{"compound": "BaSrAg2S2F2", "space_group": "P4mm, no. 99", "method": "ML-r2SCAN meta-GGA", "maximum thickness-shear-mode (TSM) coupling coefficient k² [%]": 1.1}
{"compound": "Sr3Cu2Si2B2O12", "space_group": "P-1, no. 2", "method": "ML-r2SCAN meta-GGA", "highest polar LO phonon frequency [cm^-1]": 1224}
{"compound": "In5P3Te3", "space_group": "Pc, no. 7", "method": "ML-r2SCAN+SOC", "SOC-corrected r2SCAN band gap [eV]": 0.30}
{"compound": "BaCaMgWO6", "space_group": "P-42_1c, no. 114", "method": "ML-r2SCAN meta-GGA", "vibrational Helmholtz energy A_vib at 298 K [meV atom⁻¹]": 31}
{"compound": "Ta2Nb3In", "space_group": "P4/mmm, no. 123", "method": "ML-r2SCAN meta-GGA", "total density of states (TDOS) at EF [per eV per atom]": 0.87}
{"compound": "La10Eu3Mn3In3Pt8", "space_group": "Cm, no. 8", "method": "ML-r2SCAN meta-GGA", "opaque-surface solar absorptance α_sol [%]": 44.7}
{"compound": "SmGaSi2O7", "space_group": "P-1, no. 2", "method": "ML-r2SCAN meta-GGA", "splitting of the top two valence bands [eV]": 0.032}
{"compound": "Ca2LaSeO5N", "space_group": "C2/c, no. 15", "method": "ML-HSE06 hybrid DFT", "predicted Eg^dir [eV]": 4.40}
{"compound": "Mg", "space_group": "P6_3/mmc, no. 194", "system": "(21-30) slab", "method": "ML-r2SCAN meta-GGA", "average surface stress (fxx + fyy)/2 (positive in tension) [N/m]": 0.70}
{"compound": "Ba3AcH9", "space_group": "P3m1, no. 156", "system": "V_Ac^{0} center", "method": "ML-r2SCAN meta-GGA", "M_tot(with vacancy) − M_tot(pristine) [μ_B]": 0.228}
{"compound": "P6/mmm tantalum diboride (0001)/Pnma platinum silicide (011) interface", "method": "ML-r2SCAN+rVV10", "work function difference (TaB2 minus PtSi) [eV]": -0.17}
{"compound": "P21/m HfS3(001) on C2/c BiO2(11-1)", "method": "ML-r2SCAN+rVV10", "dipole potential step across the interface [eV]": -0.27}
{"compound": "CuZnRhO4", "space_group": "Imma, no. 74", "method": "ML-r2SCAN meta-GGA", "magnon bandwidth [meV]": 242}
{"compound": "tantalum(110)/calcium titanate (001) (orthorhombic perovskite type) interface", "method": "ML-r2SCAN+rVV10", "interface spacing [Å]": 1.33}
{"compound": "BaLaInS4", "space_group": "P2_1, no. 4", "method": "ML-r2SCAN+rVV10", "predicted derivative of the smallest direct gap with respect to ln V [eV]": 2.61}
{"compound": "Sm4Rh4O11", "space_group": "Pm", "method": "ML-r2SCAN shifted to the HSE06 gap", "direct-transition absorption onset at α = 1 × 10⁴ cm⁻¹ [eV]": 1.45}